Tl₂Ag₂Se₃S (space group C2) by ML-r2SCAN+rVV10 → interband ε_2 averaged over 800–2500 nm 5.9
Pd6Fe16Se7 (space group Fm-3m) by ML-r2SCAN → interband ε_2 averaged over 800–2500 nm 36.6
Ga₉Fe₂Ag₆Po₄ (space group R3̄m) by ML-r2SCAN → interband ε_2 averaged over 800–2500 nm 38.1
intermetallic Nb₃InFe₂ (space group P4/mmm) by ML-r2SCAN → interband ε_2 averaged over 800–2500 nm 46.2